A fitted model's guesses for real and hypothetical materials.

ML-r2SCAN+rVV10 run on SnO monolayer on a HfTe₂ electrode finished: Wad (unrelaxed) = 0.20 J m-2
ML-r2SCAN meta-GGA run on BNi₂Pd [P2/m, #10] finished: K0 = 213 GPa
ML-r2SCAN meta-GGA run on AlS₄Y₆ [Cmcm, #63] finished: shear modulus of elasticity = 42.9 GPa
ML-r2SCAN meta-GGA run on Cs₃Ge₃O₁₄Si₂Ta [P1, #1] finished: shear modulus of elasticity = 32.1 GPa
ML-r2SCAN with HSE06's shift run on amorphous Al86Nb14 oxide (remark: a learned potential made the glass; this method failed a lab check) finished: estimated Tauc-plot optical bandgap = 4.47 eV
ML-r2SCAN+rVV10 run on amorphous Zr77Al14In4Hf5 oxide (remark: a learned potential made the glass) finished: Young modulus = 142 GPa
ML-r2SCAN meta-GGA run on O₅Sr₃Zr [Immm, #71] finished: K0 = 107 GPa
ML-HSE06 hybrid DFT run on As₄Au₃La₃ [I4̄3d, #220], (310) facet, from the bulk band edges finished: ionisation energy = 4.44 eV
ML-r2SCAN+rVV10 with HSE06 band edges run on I4̄2d AgAlTe₂ (101)/R3̄m RbNdO₂ (0001) stack (remark: 4f levels left out) finished: valence-band offset (AgAlTe₂ minus RbNdO₂) = -1.08 eV
ML-r2SCAN meta-GGA run on Cr3Ge on InGaAs2(110) finished: interfacial energy γ = 1.71 J m-2
ML-r2SCAN meta-GGA run on interface between Ti₄P₃ and 6H-SiC (0001) finished: interfacial energy γ = 2.05 J m-2
ML-r2SCAN+rVV10 run on AsBr₅ClSb [P1, #1] finished: effective mass of electrons = 1.24 m_e
ML-r2SCAN+rVV10 run on AlNi₂Sc [Fm3̄m, #225] finished: estimated band gap = 0.00 eV
ML-r2SCAN meta-GGA run on Ba2AlCu5S6 [C2/m], (10-1) surface, from the bulk band edges finished: ionisation energy = 4.17 eV
an ML model of a dielectric-dependent hybrid + SOC run on β-Al₀.₇₅In₀.₅Ga₀.₇₅O₃/β-Al₀.₂₅In₀.₅Ga₁.₂₅O₃ interface on a (010) β-Al₀.₇₅Ga₁.₂₅O₃ substrate (remark: this method failed a lab check) finished: conduction-band offset (β-Al₀.₂₅In₀.₅Ga₁.₂₅O₃ minus β-Al₀.₇₅In₀.₅Ga₀.₇₅O₃) = -0.26 eV
ML-r2SCAN+rVV10 run on a-Si₀.₅₂Al₀.₃₆P₀.₁₂O₁.₈₈ (remark: a learned potential made the glass) finished: formation energy E_f = -2.95 eV atom⁻¹
ML-r2SCAN meta-GGA run on Fe₃Ho₂Si₅ [P4/mnc, #128], pair of Fe_Si and Si_Fe antisite defects, charge: 0 finished: formation energy of a close antisite pair = 2.14 eV
an ML model of the study of adsorption in HSE06+D4 (starting from r2SCAN's structures) run on CdZn2O3 [Cmc21], (100) surface finished: HSE06+D4 adsorption energy of hydrogen = -0.35 eV
ML-r2SCAN meta-GGA run on Al₂B₂CuMn₂Mo₂ [Cmmm, #65] finished: plasma frequency = 2.50 eV
ML-r2SCAN+U and HSE06 run on VIrO4 [P21/c] finished: optical dielectric constant = 12.1
ML-HSE06 + SOC run on GaAsSb (50% Sb)/InAlAs (43.75% In) interface on a (001) GaSb substrate (remark: this method failed a lab check) finished: conduction-band offset (In₀.₄₃₇₅Al₀.₅₆₂₅As minus GaAs₀.₅Sb₀.₅) = 0.24 eV
ML-r2SCAN meta-GGA run on Pt solute in Au at 550 K finished: GB segregation free energy = -0.06 eV
an ML model of a dielectric-dependent hybrid + SOC run on La0.5Y0.5AlO3/YAlO3 on KTaO3(001) (remark: this method failed a lab check) finished: conduction-band offset (YAlO₃ minus La₀.₅Y₀.₅AlO₃) = 0.21 eV
ML-r2SCAN+D3 run on a-As₀.₆₃Te₀.₀₅Se₀.₃₂ (remark: a learned potential made the glass) finished: energy of formation = 0.06 eV atom⁻¹
ML-r2SCAN+rVV10 with HSE06 band edges run on C2/c Lu2SiO5(10-1) on Pnma SrHfO3(010) finished: valence-band offset (Lu₂SiO₅ minus SrHfO₃) = -0.32 eV
ML-r2SCAN meta-GGA run on Ag₃La₃Pd₆Rh₄Si [P1, #1] finished: formation energy = -0.58 eV atom⁻¹
ML-r2SCAN meta-GGA run on TlMg2SbO6 [Cmc21] finished: optical dielectric constant = 4.14
ML-r2SCAN with HSE06 band edges run on Na₂S₄SiZn [I4̄, #82], F replacing S (F_S), in the growth limit that most favours this defect (remark: further charges may be stable) finished: formation energy (EF = Eg/2) = 1.34 eV
ML-DFT (PBEsol) run on C₂₀Ca₂Th₂Y₉Zr₃ [Amm2, #38] finished: shear modulus of elasticity = 70 GPa
ML-PBEsol+U run on Au₃F₂₂IrY₃ [P4/ncc, #130] finished: static dielectric constant ε0 = 6.01
ML-r2SCAN+rVV10 run on HgCl2 [Ibam], (010) surface finished: γ_surf = 0.14 J m-2
ML-r2SCAN meta-GGA run on Nb2O5 [P21212] finished: K0 = 130 GPa